# ML estimates (not calculations)

formula  space group  method  ρ(300 K) [micro-ohm cm]
PrNbNi  R-3m, rhombohedral  ML-PBEsol + spin-orbit coupling  77